Surrogate-model predictions

Formula & Functional & Interface separation energy [J/m²] \\
\hline
orthorhombic ZrSi$_{2}$(021) with a cubic PrCd(110) overlayer & surrogate r²SCAN+rVV10 & 2.3 \\
Cmce KO(010) on R-3m NaTlO2(10-14) & surrogate r²SCAN+rVV10 & 0.6 \\
hexagonal Dy(10$\bar{1}$1) with a cubic Li(100) overlayer & surrogate r²SCAN+rVV10 & 1.3 \\
orthorhombic BiNbO$_{4}$(010) with a tetragonal SnO$_{2}$(101) overlayer & surrogate r²SCAN+rVV10 & 1.4 \\